Machine-learning estimates, not calculations

surrogate r²SCAN+rVV10 run on Pm-3n Cr3Si(100) on F-43m BP(100) (remark: this method failed a lab check: work of separation) finished: work of separation per unit area = 4.6 J/m^2
surrogate r²SCAN+rVV10 run on BaSiO3(001)/Sr3P2O8(0001) finished: work of separation per unit area = 1 J/m^2
surrogate r²SCAN+rVV10 run on Ta2B(211)/TiN(100) finished: work of separation per unit area = 2.5 J/m^2
surrogate r²SCAN+rVV10 run on Ti5Si3(0001)/Er2O2Se(0001) (remark: this method failed a lab check: work of separation) finished: work of separation per unit area = 2 J/m^2